Surrogate-model predictions for materials that may not exist (not simulated directly):

BaSnI$_4$ (P2/m, No. 10) by ML-r2SCAN+U+rVV10 => shear modulus 6.1 GPa
Sr$_3$Au$_2$ (R-3, No. 148) by ML-r2SCAN meta-GGA => shear modulus 11.4 GPa
Sr$_8$PtAg$_2$ (C2/m, No. 12) by ML-r2SCAN meta-GGA => shear modulus 8.4 GPa
LaNi$_4$Ge$_2$ (R-3m, No. 166) by ML-r2SCAN+rVV10 => shear modulus 40.7 GPa
Zr$_2$GaN (P6$_3$/mmc, No. 194) by ML-r2SCAN+rVV10 => shear modulus 100 GPa
Lu12O29 (C2/m) by ML-r2SCAN meta-GGA => shear modulus 66 GPa
KHfO(AsO$_4$) (Pna2$_1$, No. 33) by ML-r2SCAN meta-GGA => shear modulus 40.3 GPa
La$_{15}$LuSi$_{24}$O$_{72}$ (P1, No. 1) by ML-r2SCAN meta-GGA => shear modulus 43.6 GPa
Ti$_9$ScHo$_2$ (P4/mmm, No. 123) by ML-r2SCAN meta-GGA => shear modulus 40.0 GPa
NaLaAgSi$_3$ (Fmmm, No. 69) by ML-r2SCAN meta-GGA => shear modulus 44.3 GPa
Rh2InAs (P21/c) by ML-r2SCAN+rVV10 => shear modulus 56 GPa
NaAg$_3$Sc$_4$S$_8$ (R-3m, No. 166) by ML-r2SCAN meta-GGA => shear modulus 25.0 GPa
Rb$_2$Au$_3$In (C2/m, No. 12) by ML-r2SCAN meta-GGA => shear modulus 11.4 GPa
Hf$_6$Ag$_2$O (Fm-3m, No. 225) by ML-r2SCAN meta-GGA => shear modulus 50 GPa
YIn$_3$Te$_6$ (P4/ncc, No. 130) by ML-r2SCAN+rVV10 => shear modulus 13.9 GPa
Sr$_2$CeNpS$_6$ (P2$_1$/c, No. 14) by ML-r2SCAN+rVV10 => shear modulus 26.4 GPa